Estimates for ideal, clean interfaces

{"formula": "P6/mmm Li3N(11-20) on R-3m CaGa2As2(10-14)", "xc": "estimated r²SCAN+rVV10", "W_sep [J/m2]": 1.38}
{"formula": "orthorhombic La2TiO5(001) covered by cubic TiW(110) [bcc (110)]", "xc": "estimated r²SCAN+rVV10", "remark": "this method failed a lab check: work of separation", "W_sep [J/m2]": 2.33}
{"formula": "Pm-3m YAg(100) on I4/mmm VNi3(001)", "xc": "estimated r²SCAN+rVV10", "W_sep [J/m2]": 4.03}
{"formula": "P-6m2 NbN(10-12) on Fm-3m SnTe(100)", "xc": "estimated r²SCAN+rVV10", "remark": "this method failed a lab check: work of separation", "W_sep [J/m2]": 2.45}
{"formula": "cubic lanthanum tristannide (100) covered by rhombohedral nickel carbide (11-23)", "xc": "estimated r²SCAN+rVV10", "W_sep [J/m2]": 2.72}
{"formula": "hexagonal Nb3Se4(10-10) covered by pyrochlore bismuth ruthenate (110)", "xc": "estimated r²SCAN+rVV10", "W_sep [J/m2]": 2.3}
{"formula": "hexagonal ruthenium(0001) covered by hexagonal tantalum diboride (0001)", "xc": "estimated r²SCAN+rVV10", "W_sep [J/m2]": 6.04}
{"formula": "CsCl-type VTc(110) covered by cubic LaMg2(110)", "xc": "estimated r²SCAN+rVV10", "W_sep [J/m2]": 3.02}
{"formula": "Fd-3m HfW2(110) on Pm-3m LaZn(110)", "xc": "estimated r²SCAN+rVV10", "W_sep [J/m2]": 3.55}
{"formula": "tetragonal lanthanum oxybromide (001) covered by tetragonal molybdenum monoboride (001)", "xc": "estimated r²SCAN+rVV10", "remark": "this method failed a lab check: work of separation", "W_sep [J/m2]": 0.35}
{"formula": "hexagonal thulium(0001) covered by cubic TiW(100) [bcc (100)]", "xc": "estimated r²SCAN+rVV10", "W_sep [J/m2]": 3.19}
{"formula": "silica(001) (I-42d) covered by cubic lanthanum monoselenide (100)", "xc": "estimated r²SCAN+rVV10", "remark": "this method failed a lab check: work of separation", "W_sep [J/m2]": 1.83}
{"formula": "orthorhombic indium(I) bromide (010) covered by tetragonal Hf3Ge2(100)", "xc": "estimated r²SCAN+rVV10", "remark": "this method failed a lab check: work of separation", "W_sep [J/m2]": 1.54}
{"formula": "P63/mmc Mg(0001) on I4/m Ti5Se4(110)", "xc": "estimated r²SCAN+rVV10", "W_sep [J/m2]": 0.82}
{"formula": "Pm-3m NdZn(100) on I41/amd BaCu2O2(001)", "xc": "estimated r²SCAN+rVV10", "remark": "this method failed a lab check: work of separation", "W_sep [J/m2]": 2.54}
{"formula": "rhombohedral La2GeI2(0001) covered by cubic SrMg(111)", "xc": "estimated r²SCAN+rVV10", "remark": "this method failed a lab check: work of separation", "W_sep [J/m2]": 0.56}
{"formula": "Pnnm NiSb2(010) on R-3m KErS2(0001)", "xc": "estimated r²SCAN+rVV10", "remark": "this method failed a lab check: work of separation", "W_sep [J/m2]": 0.3}
{"formula": "Ca(001) on TiC(001) (rock salt structure)", "xc": "estimated r²SCAN+rVV10", "remark": "this method has passed no lab check, and failed one on pairs that react", "W_sep [J/m2]": 1.58}
{"formula": "hexagonal thulium(10-10) covered by tetragonal dititanium nitride (110)", "xc": "estimated r²SCAN+rVV10", "W_sep [J/m2]": 2.91}
{"formula": "P63/mmc Hf(10-11) on R3m MoS2(0001)", "xc": "estimated r²SCAN+rVV10", "remark": "this method failed a lab check: work of separation", "W_sep [J/m2]": 2.62}
{"formula": "hexagonal niobium diboride (10-11) covered by face-centered cubic rhodium(100)", "xc": "estimated r²SCAN+rVV10", "W_sep [J/m2]": 4.49}
{"formula": "tetragonal barium calcium tungstate (110) covered by orthorhombic Pb2OClF(010)", "xc": "estimated r²SCAN+rVV10", "W_sep [J/m2]": 0.43}
{"formula": "orthorhombic ScAlN2(010) [wurtzite (10-10)] covered by FeSi-type PdGa(100)", "xc": "estimated r²SCAN+rVV10", "remark": "this method failed a lab check: work of separation", "W_sep [J/m2]": 2.3}
{"formula": "face-centered cubic rhodium(100) covered by tetragonal tetrapalladium sulfide (100)", "xc": "estimated r²SCAN+rVV10", "W_sep [J/m2]": 4.17}